Surrogate-model predictions for possibly hypothetical materials (not calculations):

We ran ML-r2SCAN+rVV10 on a-Te–Al–Ge–O (20.2 at.% Te, 12.8 at.% Al, 2.5 at.% Ge and 64.5 at.% O) (remark: a learned potential made the glass) and found that its formation energy is -1.80 eV/atom.
We ran ML-r2SCAN on the (001) surface plane of LaSe$_6$Sr$_5$ (C2/m, monoclinic) and found that its work function is 2.53 eV.
When the (001) surface plane of In$_4$KRh$_2$ (P2$_1$/m, monoclinic) is calculated with an ML model of the study of adsorption in HSE06+D4 (starting from r2SCAN's structures), the adsorption energy of HCOO by HSE06+D4 is -2.18 eV.
We ran an ML model of a dielectric-dependent hybrid + spin-orbit coupling on a β-Al$_{0.75}$In$_{0.25}$GaO$_3$/β-Al$_{0.5}$In$_{0.25}$Ga$_{1.25}$O$_3$ heterostructure (substrate: β-AlIn$_{0.25}$Ga$_{0.75}$O$_3$(001)) (remark: this method failed a lab check) and found that its hole barrier from the first layer into the second is -0.10 eV.
When the GaSe monolayer/Hf (0001) interface is calculated with ML-r2SCAN+rVV10, the unrelaxed work of separation is 4.26 J/m².
When the (103) surface plane of BeMgSe$_4$Zn$_2$ (I-42m, tetragonal) is calculated with ML-r2SCAN, the surface energy is 0.55 J/m2.
We ran ML-r2SCAN+rVV10 on a dilute Cr impurity in Sb (R-3m, rhombohedral) and found that its heat of solution from its element is 1.01 eV.
When the (103) surface plane of Cu$_2$GaLaP (I4mm, tetragonal) is calculated with ML-r2SCAN, the work function is 3.65 eV.
We ran ML-r2SCAN+U and HSE06 on Ca$_4$Mn$_3$O$_{10}$ (Cmce, orthorhombic) and found that its static permittivity is 24.7.
When BiCd$_{16}$FGe$_7$O$_{31}$ (P1, triclinic) is calculated with ML-PBE0, the estimated band gap is 2.95 eV.
When GdYAg2O4 (P-3m1) is calculated with ML-r2SCAN+U, the energy of formation is -2.52 eV/atom.
When the ZnWO$_4$ (010) (wolframite structure)/Pt$_3$Sn (111) interface is calculated with ML-r2SCAN+rVV10 (remark: this method failed a lab check), the work of separation is 0.76 J/m².
We ran ML-RPBE on the (10-10) surface plane of GaGeO$_5$Sc$_4$Ta$_6$ (P-31m, trigonal) and found that its adsorption energy of S by RPBE is -2.81 eV.
We ran ML-r2SCAN+rVV10 on the (010) surface plane of Li$_2$Mg$_2$NaRbS$_8$Si$_2$ (Pca2$_1$, orthorhombic) and found that its surface energy is 0.41 J/m2.
We ran ML-r2SCAN+rVV10 on a-Si–Zr–O–N (29.5 at.% Si, 7.8 at.% Zr, 38.9 at.% O and 23.8 at.% N) (remark: a learned potential made the glass) and found that its density is 3.25 g/cm³.
We ran ML-r2SCAN on OsSi on amorphous HfSiO4 (remark: a learned potential made the glass; this method failed a lab check) and found that its effective work function is 4.46 eV.